In place of calculations or measurements, all entries below give a machine-learned model's estimate of what the named method would yield. Some random noise has been added.

The relaxed work of adhesion that estimated r2SCAN meta-GGA assigns to the TiAl(101)/Pd-terminated PdCoO2(0001) interface with Cl at an areal density of 8.8 nm^-2 (remark: not checked against measurements) is 0.81 J m-2.
Estimated r2SCAN meta-GGA predicts the bulk-to-interface transfer energy (dopant energy at the best interface site minus that in the semiconductor) for an interstitial Cl atom located at the Si(001)/Zr5Ge3 boundary (remark: an idealized interface) to be -4.1 eV.
For reference, the estimated HSE06 hybrid DFT binding energy (positive if they attract) (between neutral defects) for the Mg–Hf complex (Mg_B–Hf_i) in hexagonal boron nitride is 6.6 eV.
Turning to an extra Cu atom between lattice sites held at a cluster of three P substituted next to a vacancy in diamond cubic Si (Fd-3m), the estimated HSE06 hybrid DFT incremental binding energy (separate cluster and interstitial minus the combined complex, all neutral) amounts to about 3.9 eV.
Question: For interstitial H at the interface of Nb3Pt on Si(001) (remark: an idealized interface), what is the segregation energy per dopant atom in estimated r2SCAN meta-GGA? Answer: -1.6 eV.
The estimated r2SCAN meta-GGA result for the interfacial segregation energy of the Ru interstitial at the Ta3Sn/Si(111) interface (remark: an idealized interface) is -3.0 eV.
Question: For a layer of Sb(0001) on a substrate of C-terminated W2C(110) with a sheet density of 4.2e14 Cr atoms per cm² sandwiched between them (remark: not checked against measurements), what is the relaxed work of adhesion in estimated r2SCAN meta-GGA? Answer: about 1.0 J m-2.
According to estimated r2SCAN meta-GGA, the relaxed work of separation for a film of Pd(111) on Si2N2O(110) with 6.9e14 atoms/cm² of Cr at the interface (remark: not checked against measurements) equals 2.5 J m-2.
Checked the estimated HSE06 hybrid DFT binding energy Eb (neutral defects, > 0 is attractive) for B on the Ce site next to Cl on the O site in ceria (CeO2) (Fm-3m, #225) and got 2.5 eV.
The estimated r2SCAN+rVV10 data give the relaxed work of separation for ZnGa2O4(001) coated with CuPd(110), with an amount of Cl equivalent to 0.83 ML at the boundary (remark: this method failed a lab check: a work of adhesion's change between two substrates) as 0.65 J m-2.
Estimated binding energy Eb (neutral defects, positive means attraction) for a H interstitial adjacent to a Bi atom occupying a Zr lattice site (H_i–Bi_Zr) in baddeleyite (zirconium dioxide) (estimated HSE06 hybrid DFT): about 1.8 eV.
